Rough figures, taken from calculations and perturbed at random

Sc2O3 (Ia-3), W migration by the interstitial mechanism, bixbyite, charge +6 by approximate DFT-r2SCAN (remark: r2SCAN's barrier changed by -1.05 eV from the smaller supercell to the larger, so it may not be converged in the cell's size; In r2SCAN a form with the displaced host atom further from the guest, or the host further rearranged, lies up to 1.3 eV below the lowest compact form) => ΔE_m for 3D migration 2.97 eV
HfO2 (P21/c), Sc migration by the vacancy mechanism, monoclinic, on Hf's site, paired with a vacancy of Hf, charge -5 by approximate DFT-r2SCAN (remark: The guest and the vacancy have formal charges of one sign, so they may repel, and be kept together only by the definition) => barrier to migration in the [0 0 1] direction 2.89 eV
θ-Al2O3 (C2/m), calcium diffusing interstitially, doubly positive by approximate DFT-HSE06 => barrier to migration in the [0 1 0] direction 1.24 eV
TiSi2 (Fddd), B migration by the vacancy mechanism, C54, on Si's site, paired with a vacancy of Si by approximate DFT-r2SCAN => barrier to migration in the [1 1 0] direction 1.2 eV